{"formula": "Cd3MoPt2", "sg": "#164", "xc": "ML-r2SCAN", "elastic constant (C11) [GPa]": 226}
{"formula": "ordered Sn0.25Ge0.25Si0.5", "sg": "#122", "xc": "ML-r2SCAN", "elastic constant (C11) [GPa]": 127}
{"formula": "AlSn4N3", "sg": "#194", "xc": "ML-r2SCAN", "elastic constant (C11) [GPa]": 183}
{"formula": "PdPtNiIn", "sg": "#119", "xc": "ML-r2SCAN", "elastic constant (C11) [GPa]": 227}
{"formula": "Mn4NiGe", "sg": "#97", "xc": "ML-r2SCAN", "elastic constant (C11) [GPa]": 168}
{"formula": "BaY5Bi6", "sg": "C2/m", "xc": "ML-r²SCAN+rVV10", "elastic constant (C11) [GPa]": 89}
{"formula": "ZnRh2O4", "sg": "Fd-3m", "xc": "ML-r2SCAN", "elastic constant (C11) [GPa]": 264}
{"formula": "Sr2MnTaO6", "sg": "#225", "xc": "ML-r²SCAN+U", "elastic constant (C11) [GPa]": 299}
{"formula": "AgZn2GaS4", "sg": "#121", "xc": "ML-r2SCAN", "elastic constant (C11) [GPa]": 96}
{"formula": "Pd3PtGa4", "sg": "#146", "xc": "ML-r2SCAN", "elastic constant (C11) [GPa]": 239}
{"formula": "Na2Pt", "sg": "#140", "xc": "ML-r2SCAN", "elastic constant (C11) [GPa]": 60}
{"formula": "KAl5Ti2O12", "sg": "#55", "xc": "ML-r2SCAN", "elastic constant (C11) [GPa]": 247}
{"formula": "InCrO4", "sg": "#11", "xc": "ML-r²SCAN+U", "elastic constant (C11) [GPa]": 161}
{"formula": "NdZn2Ga2", "sg": "#139", "xc": "ML-r2SCAN", "elastic constant (C11) [GPa]": 155}
{"formula": "ErBaZn", "sg": "#62", "xc": "ML-r2SCAN", "elastic constant (C11) [GPa]": 44}
{"formula": "RuNiIrPt", "sg": "#119", "xc": "ML-r2SCAN", "elastic constant (C11) [GPa]": 458}